| Compound | Symmetry | Functional | Result |
|---|---|---|---|
| Mo-Mg compound Mo$_{3}$Mg | Pm-3n, #223 | ML-r2SCAN | orientation-averaged linear expansion coefficient α(300 K) 6.4 ppm/K |
| SrHAsO$_{4}$·H$_{2}$O | Pbca, #61 | ML-r²SCAN, quasi-harmonic to first order | average linear CTE at 300 K (r2SCAN) 14.7 ppm/K |